ML estimates for real and hypothetical materials:

ML-r2SCAN+rVV10 run on AuBi6Pd4 [R-3m] finished: crystal binding energy relative to isolated atoms = 3.51 eV per atom
ML-DFT-r2SCAN run on CaN9Y2Zr6 [I4/mmm] finished: crystal binding energy relative to isolated atoms = 6.79 eV per atom
ML-r2SCAN+rVV10 run on Au3B2Cu2S [C2] finished: crystal binding energy relative to isolated atoms = 4.36 eV per atom
ML-r2SCAN+rVV10 run on SrB2Se4 [Amm2] finished: crystal binding energy relative to isolated atoms = 4.44 eV per atom
ML-DFT-r2SCAN run on Ge4LaPdRh4 [P4/mmm] finished: crystal binding energy relative to isolated atoms = 5.32 eV per atom
ML-DFT-r2SCAN run on MgY [P4/nmm] finished: crystal binding energy relative to isolated atoms = 2.98 eV per atom
ML-r2SCAN+rVV10 run on Ge2Li4Se5TeTi [Pmc21] finished: crystal binding energy relative to isolated atoms = 3.71 eV per atom
ML-r2SCAN+rVV10 run on Hg3Mo8Se16 [P-3m1] finished: crystal binding energy relative to isolated atoms = 4.03 eV per atom